Estimated by a model fitted to DFT

Q: What does ML-predicted HSE06 give for a complex of cadmium substituting for gallium and copper substituting for gallium in wurtzite GaN?
A: The association energy for Cd_Ga(-1) + Cu_Ga(-2) → Cd_Ga–Cu_Ga(-3) is -0.9 eV.

Task: estimate the ML-estimated HSE06 result for Be at a Hf site next to an Y atom occupying a Hf site in Hf0.5Zr0.5O2 in hafnia's polar orthorhombic form, with Hf and Zr in alternate (001) planes.
Answer: binding energy (positive if they attract) (between neutral defects) 1.43 eV

Q: What does ML-HSE06 give for a Ge_W substitution next to Ta in place of one W atom in bulk 2H-WS2 (remark: shallow levels aren't counted)?
A: The -1/-2 level relative to the VBM is 0.73 eV.

Q: What does surrogate HSE06 give for substitutional Te on the O sublattice beside a Sr_Zr substitution in monoclinic ZrO2 (P21/c)?
A: The binding energy of the +4 complex is 2.81 eV.

Task: estimate the ML-predicted r2SCAN result for C(i)^-2 in MgO (rock-salt).
Answer: long-range migration barrier 2.1 eV

Q: What does ML-predicted HSE06 give for the 1NN complex of an empty O lattice site with a single Ti atom replacing Sn in rutile SnO2 (remark: shallow levels aren't counted)?
A: The transition level above valence band (+1/0) is 2.71 eV.

Task: estimate the ML-estimated HSE06 result for K at a Cu site next to Zn at a Cu site in cuprite Cu2O.
Answer: binding energy at E_F = the conduction band's bottom 0.08 eV

Q: What does ML-r2SCAN give for the interstitial Ta atom in charge state +1 in HfSiO4 (zircon-type)?
A: The migration barrier is 0.62 eV.

Task: estimate the ML-predicted HSE06 result for Si on Ga's site next to interstitial Fe in β-Ga2O3 (C2/m) (remark: shallow levels aren't counted).
Answer: transition level below conduction band (+2/+1) 0.83 eV

Q: What does surrogate HSE06 give for a single C atom replacing O directly beside a single K atom replacing Sn in litharge-type SnO?
A: The binding energy for C_O(0) + K_Sn(-1) + h⁺ → C_O–K_Sn(0) is 0.49 eV.

Q: What does surrogate HSE06 give for an interstitial Mn atom adjacent to a single Al atom replacing C in C (Fd-3m)?
A: The binding energy for E_F pinned at mid-gap is 2.41 eV.

Q: What does surrogate HSE06 give for a complex of La on the In site and Na in place of one In atom in In0.5Ga0.5As, with In and Ga in alternate (001) planes (the real alloy is mostly random)?
A: The binding energy (positive if they attract) (La_In(0) + Na_In(0) → La_In–Na_In(0)) is 0.15 eV.

Q: What does estimated HSE06 give for Be on Hf's site next to interstitial N in monoclinic HfO2 (P21/c)?
A: The energy lowering upon pairing, Be_Hf(-2) + N_i(+2) → Be_Hf–N_i(0) is 3.09 eV.

Task: estimate the estimated HSE06 result for a complex of S in place of one Ge atom and a vacant Si site in zinc-blende SiGe (F-43m) (an ordered alloy).
Answer: neutral complex dissociation energy 2.96 eV

Task: estimate the ML-estimated HSE06 result for the interstitial Sc atom with charge +1 in 3C-SiC.
Answer: migration barrier 2.14 eV

Q: What does ML-estimated HSE06 give for As on In's site next to interstitial Cl in zinc-blende InP?
A: The energy released by the reaction As_In(+2) + Cl_i(+1) → As_In–Cl_i(+3) is -0.29 eV.

Q: What does surrogate HSE06 give for the N_S-V_Mo complex in bulk 2H-MoS2?
A: The neutral binding energy is 0.45 eV.

Q: What does surrogate HSE06 give for mobile interstitial C carrying total charge +4 in Y3Al5O12 (garnet)?
A: The diffusion barrier is 1.47 eV.

Task: estimate the ML-HSE06 result for interstitial Pd atoms in charge state +2 in BN (hexagonal).
Answer: hopping barrier for long-range diffusion 0.59 eV

Task: estimate the estimated r2SCAN result for I_int(-1) in hexagonal La2O3.
Answer: migration enthalpy 0.98 eV

Q: What does surrogate HSE give for the complex formed by Mo incorporated on the In sublattice and vanadium at an interstitial site in bixbyite In2O3 (remark: shallow levels aren't counted)?
A: The (5+/4+) thermodynamic transition level above the valence band edge is 1.23 eV.

Q: What does surrogate HSE give for a Sn substitutional next to vanadium in an interstitial position in silicon?
A: The Eb for neutral pair from neutral constituents (energy cost of separating the pair) is 0.12 eV.

Task: estimate the ML-predicted HSE06 result for a Mg_Ti substitution paired with P substituting for Ti in tetragonal SrTiO3.
Answer: binding energy (positive if they attract) (Fermi level at the host's own trapped hole's level) 0.32 eV

Q: What does surrogate HSE06 give for a complex of substitutional Ca on the Ga site and one Zr atom in place of a host Ga atom at nearest-neighbour separation in zinc-blende GaP?
A: The binding energy with pair and constituents neutral is 2.26 eV.